Predictions of a model fitted to DFT (not simulated directly):

formula; symmetry; system; method; remark; result
Pt₄Ru₂VNb; I4/mmm; -; ML-r2SCAN; -; shear modulus μ 148 GPa
Zn6Sn3HgGe3P14; Pc; Sn vacancy; ML-r2SCAN with HSE06 band edges; further charges may be stable; donor level (0/1+) above Ev 0.26 eV
BeRbCsF₄; P2₁/m; -; ML-DD-RSH-CAM with spin-orbit coupling; -; predicted energy gap 11.26 eV
Ni₃Ge₂; R-3; -; ML-r2SCAN; -; ρ(300 K) 24.3 μΩ-cm
non-crystalline Al–Ge–As–Se–S (10 at.% Al, 8 at.% Ge, 25 at.% As, 23 at.% Se and 34 at.% S); -; -; ML-r2SCAN+D3; a learned potential made the glass; E_form -0.29 eV per atom
Ga₂O₃ (11−20) (corundum type) covered by Ir (001); -; -; ML-r2SCAN+rVV10 with HSE06 band edges; -; barrier height ΦBn 1.16 eV
Sc₆Ti₃Fe₂₇Ge₄Au₈; Cm; -; ML-r2SCAN; -; plasma energy ħω_p 2.44 eV
Na(110) on MgF2(101) (rutile structure); -; -; ML-r2SCAN+rVV10 with HSE06 band edges; -; barrier height ΦBn 1.58 eV